| formula | functional | remark | result |
|---|---|---|---|
| AgScS$_2$(10$\bar{1}$0) [P$\bar{3}$m1] covered by tetragonal magnesium fluoride (100) | ML-r2SCAN+rVV10 with HSE06 band edges | - | conduction band discontinuity ΔE$_c$ (positive if higher in MgF$_2$) 2.24 eV |
| rhombohedral RbTmS$_2$(10$\bar{1}$4) covered by rhombohedral indium monoselenide (0001) | ML-r2SCAN+rVV10 with HSE06 band edges | 4f levels left out | conduction band discontinuity ΔE$_c$ (positive if higher in InSe) -2.38 eV |
| tetragonal InGaSb$_2$(100) [zincblende (110)] covered by cubic rubidium hexachlorotellurate (100) | ML-r2SCAN+rVV10 with HSE06 band edges | - | conduction band discontinuity ΔE$_c$ (positive if higher in Rb$_2$TeCl$_6$) 0.55 eV |
| rhombohedral ferric oxide (0001) covered by cubic strontium fluoride (111) | ML-r2SCAN+rVV10 with HSE06 band edges | - | conduction band discontinuity ΔE$_c$ (positive if higher in SrF$_2$) 2.42 eV |
| P-1 CaGe2O5(100) on P63mc ZnO(11-20) | ML-r2SCAN+rVV10 with HSE06 band edges | - | conduction band discontinuity ΔE$_c$ (positive if higher in CaGe$_2$O$_5$) 1.15 eV |
| tetragonal AlInAs$_2$(100) [zincblende (110)] covered by hexagonal BaAgP(10$\bar{1}$2) | ML-r2SCAN+rVV10 with HSE06 band edges | - | conduction band discontinuity ΔE$_c$ (positive if higher in BaAgP) -0.06 eV |
| cubic zinc telluride (110) covered by trigonal SrMg$_2$Sb$_2$(0001), coincidence cell 4 | ML-r2SCAN+rVV10 with HSE06 band edges | - | conduction band discontinuity ΔE$_c$ (positive if higher in SrMg$_2$Sb$_2$) -0.28 eV |
| trigonal lanthanum oxyselenide (0001) covered by antifluorite sodium oxide (111) | ML-r2SCAN+rVV10 with HSE06 band edges | - | conduction band discontinuity ΔE$_c$ (positive if higher in Na$_2$O) -0.28 eV |